Surrogate-model predictions

crystal; symmetry; case; method; binding energy (positive if they attract) (Fermi level at the conduction band's bottom) [eV]
wurtzite AlN; P63mc; Li_{Al}-Co_{i}; surrogate DFT-HSE06; 0.67